Every entry in this file is a machine-learned estimate of what the listed functional would return, not a calculated or measured result. Some random noise has been added.

Density functional theory with estimated HSE06 hybrid DFT puts the association energy (positive = bound) for neutral pair from neutral constituents for the La_In–H_O center in InGaZnO4 (P2/m, an ordered alloy) at about 0.1 eV.
For Cr on Ca's site next to interstitial Mo in CaF2 (Fm-3m), we find the estimated HSE06 hybrid DFT association energy (neutral pair from neutral constituents, energy cost of separating the pair) to be 4.1 eV.
System: tungsten in an interstitial position complexed with copper in an interstitial position (W_i–Cu_i) in beta-Ga2O3 (C2/m); functional: estimated HSE06 hybrid DFT; binding energy of the complex for neutral pair from neutral constituents (positive means attraction): -0.1 eV.
When a Li–vacancy defect pair (LiGa–VP) in GaP (gallium phosphide) is treated with estimated HSE06 hybrid DFT, the binding energy E_b for neutral defects (positive = bound) is 2.82 eV.
We report the estimated HSE06 hybrid DFT E<sub>bind</sub> (positive = bound) for neutral pair from neutral constituents for C<sub>P</sub>-H<sub>P</sub> in InP as 0.95 eV.
Estimated HSE06 hybrid DFT | Zn on Y's site next to interstitial vanadium in cubic Y2O3 (Ia-3) | E_b (neutral defects, energy released on pairing) | about 5.52 eV
The estimated HSE06 hybrid DFT functional places the association energy (positive = bound) for neutral defects for the Na$_\text{i}$–Ta$_\text{Sc}$ pair in cubic scandium(III) oxide (Ia$\bar{3}$) at about -0.29 eV.
Estimated HSE06 hybrid DFT binding energy (positive if they attract) (between neutral defects) for interstitial B next to interstitial Zn in alpha-SnO (P4/nmm): 0.89 eV.
With estimated HSE06 hybrid DFT, the binding energy (energy released on pairing) for neutral defects for the Se$_{S}$-Mn$_{Mo}$ associate in 2H-moly disulfide (#194) is about 0.0 eV.
Estimated HSE06 hybrid DFT predicts the binding energy (energy cost of separating the pair) for neutral pair from neutral constituents for a Ba-for-Ti substitution next to interstitial Cr (Ba_{Ti}–Cr_{i}) in rutile TiO2 to be 4.6 eV.
Question: For Cr on Ca's site next to interstitial Mo in CaF2 (Fm-3m), what is the binding energy for neutral defects (positive = bound) in estimated HSE06 hybrid DFT? Answer: 4.2 eV.
In estimated HSE06 hybrid DFT, the binding energy (positive if they attract) (between neutral defects) associated with the Fe_B-Mo_i associate in boron nitride (BN) (No. 216) is 2.3 eV.
The binding energy (positive if they attract) (between neutral defects) that estimated HSE06 hybrid DFT assigns to the (Co_Ga + Pt_i) complex in beta-gallia is 0.4 eV.
Estimated HSE06 hybrid DFT | O-site Si complexed with a Cu interstitial in wurtzite OZn | binding energy (positive if they attract) (between neutral defects) | 2.3 eV
Checked the estimated HSE06 hybrid DFT binding energy (neutral defects, energy released on pairing) for the complex formed by palladium on the titanium site and lithium at an interstitial site in rutile titanium(IV) oxide and got about 2.8 eV.
